ML-r2SCAN+rVV10 with HSE06 band edges gives titanium carbide (100)/single-layer α-In₂Se₃ (octahedral indium down) (remark: this method failed a lab check) a Schottky barrier to the conduction band of -0.37 eV.
ML-r2SCAN+U predicts that the V_Mg (q = 0) defect in Mg₁₇BiLaO₂₀ (space group P2₁/m) (Mg-rich chemical potentials) has an E_form of 4.02 eV.
ML-r2SCAN+rVV10 predicts that the calcium fluoride (111) (fluorite type)/gold(111) interface (remark: this method failed a lab check) has a reversible work per unit area to separate the interface into two free surfaces of 0.41 J/m².
ML-r2SCAN+rVV10 with HSE06 band edges predicts that Pt3Sn(111) on LaInO3(100) (orthorhombic perovskite structure) has a Schottky barrier to the conduction band of 2.03 eV.
ML-r2SCAN+rVV10 with HSE06 band edges gives the cubic cadmium sulfide (110)/cubic zinc sulfide (110) heterointerface a valence band offset of the film with respect to the substrate of -0.06 eV.
ML-r²SCAN predicts that TaSc₄Hf₃Li₇O₁₈ (011̄) (space group P1) has a surface formation energy of 1.15 J/m².
ML-r2SCAN+rVV10 gives an erbium arsenide (100)/lead selenide (110) junction (remark: this method failed a lab check) a work per unit area to separate the interface into two free surfaces of 0.74 J/m².
ML-r2SCAN+rVV10 with HSE06 band edges gives a chromium aluminum carbide (0001)/gadolinium aluminate (110) stack (remark: this method failed a lab check; 4f levels left out) a Schottky barrier to the conduction band of 2.90 eV.
ML-HSE06+SOC gives the In₀.₉₃₇₅Al₀.₀₆₂₅As₀.₉₃₇₅Sb₀.₀₆₂₅–Al₀.₃₁₂₅Ga₀.₆₈₇₅P₀.₁₂₅Sb₀.₈₇₅ heterointerface, (001) orientation, at the in-plane lattice constant of GaAs (remark: this method failed a lab check) a valence band offset of the first layer with respect to the second layer of -0.45 eV.
ML-r2SCAN+rVV10 gives CuCsSiS₃ (space group C222₁) (remark: without LO-TO splitting) a highest phonon wavenumber at q = 0 (without LO–TO splitting) of 575 cm-1.
ML-r2SCAN+rVV10 with HSE06 band edges predicts that the RbNdSe₂(0001)/lithium phosphide (0001) heterointerface (remark: 4f levels left out) has a valence band offset of the film with respect to the substrate of -1.15 eV.
ML-r²SCAN gives Mg21Be14AlGa3O38 (space group R3) a formation energy from the elements of -2.76 eV atom⁻¹.
ML-r²SCAN predicts that ordered Mg₀.₅Zn₀.₅AgAsF₆ (space group I4̄2m) has a conduction-band effective mass of 1.57 m_0.
ML-r²SCAN predicts that Cu₂LaO₄ (space group Ima2) has a static dielectric constant ε0 of 15.8.
ML-r²SCAN predicts that Mn₁₂Ag₃B₈Ru (space group P6/mmm) has a formation energy from the elements of -0.19 eV atom⁻¹.
ML-r²SCAN predicts that Ru₂VHf (space group Fm3̄m) has an elastic shear modulus of 85 GPa.